These calculated values have been blurred a little, so none is exact.

Entry for Se_As at the In₀.₅Al₀.₅As/In₀.₅Ga₀.₅As(001) interface (1.44×10¹⁴ cm⁻²): approximate HSE06 segregation energy from bulk In₀.₅Ga₀.₅As = 0.0 eV.
Note on diffusion of the Cr(Ru)-V(Ru) complex in Ru: solute–vacancy pair binding energy (negative = repulsive) with approximate r²SCAN is about 0.0 eV.
For the relative energy of the most stable configuration found at 4.01 Å separation (q = -2, closest pair set to zero) of aluminum on a lattice site paired with gallium on a lattice site in Ge, approximate r²SCAN yields about -0.42 eV.
Approximate HSE06+SOC valence band discontinuity ΔEv (positive if higher in Hg₀.₁₈₇₅Zn₀.₈₁₂₅S) for the HgZnS (Hg fraction 0.1875)/InGaP (In fraction 0.375) heterojunction on Hg₀.₁₈₇₅Zn₀.₈₁₂₅S(110): about -0.94 eV.
With approximate HSE06, the trap level Et − Ev (2+/+) for carbon at the oxygen position paired with zinc at the aluminum position in alpha-Al₂O₃ is about 3.1 eV.
If approximate HSE06 is used for S on As's site next to Si on Ga's site in zinc-blende GaAs (F-43m), the resulting complex binding energy for neutral defects (energy cost of separating the pair) is 0.3 eV.
Approximate PBE0 predicts the complex binding energy for V(Al)⁻ + V(N)⁺ ⇌ (V(Al)-V(N))⁰ (energy cost of separating the pair) for an aluminum vacancy paired with a nitrogen vacancy in AlN (remark: v_Al can rearrange into a lower defect) to be 2.7 eV.
Approximate r²SCAN (VASP, relaxed, k points: 4) change in electron barrier height (ΔΦB,n) for the phosphorus impurity occupying silicon site 1 in plane 3, surrounded by 4 Si, at an amorphous Ti₀.₃₃Si₀.₆₇ contact on silicon (sample 2): -0.63 eV.
The E_mig for 3D diffusion that approximate HSE06 assigns to diffusion of the N(P)-V(P) complex in GaP (q=+1) (remark: At the lowest form or the saddle a carrier is only weakly bound, and spreads over much of the supercell) is 3.09 eV.
The approximate HSE06 value of the metastable trap level Et − Ev (2+/+) for fluorine at the oxygen position paired with phosphorus at the germanium position in α-quartz GeO₂ (P3₁21, no. 152) is about 4.47 eV.
